ML estimates (not simulated directly).

| Compound | Symmetry | Functional | Least unscreened plasma energy over polarisations [eV] |
|---|---|---|---|
| MgNi2Al | Pmmn | ML-r²SCAN | 4.91 |